Machine-learning estimates, not calculations

At the surrogate HSE06 level, the H interstitial and a single Na interstitial on neighbouring sites in wurtzite GaN (P63mc) shows a pair binding energy (H_i(-1) + Na_i(+1) → H_i–Na_i(0)) of 0.92 eV.
According to surrogate HSE06, a complex of aluminum in place of one germanium atom and iron at a germanium site in hexagonal GeO2 (remark: shallow levels aren't counted) has a +1/0 level relative to the VBM of 0.97 eV.
According to ML-predicted HSE06, the S_F substitutional defect adjacent to an extra N atom between lattice sites in fluorite CaF2 has a fixed-charge binding energy for S_F(+3) + N_i(+1) → S_F–N_i(+4) of 0.66 eV.
According to ML-estimated HSE06, nitrogen at a sulfur site beside lanthanum on the molybdenum site in 2H-MoS2 (P63/mmc) has a complex binding energy, La_Mo(0) + N_S(0) → La_Mo–N_S(0) of 1.03 eV.
At the estimated HSE06 level, one Co atom in an interstitial position in the first coordination shell of Sr at a site normally held by Hf in monoclinic HfO2 (P21/c) (remark: shallow levels aren't counted) shows a +1/0 level relative to the VBM of 1.94 eV.
At the surrogate r2SCAN level, the Cd_Ni–V_Ni complex in fcc Ni shows a migration barrier of 1.34 eV.
According to surrogate HSE06, the nearest-neighbour pair of C on the O sublattice and S occupying one O site in rutile SnO2 (remark: shallow levels aren't counted) has a +4/+2 charge-state transition energy above the VBM of 1.37 eV.
According to ML-predicted r2SCAN, interstitial vanadium diffusion in diamond-cubic silicon (Fd3̄m) (charge state +1) has a migration barrier of 1.23 eV.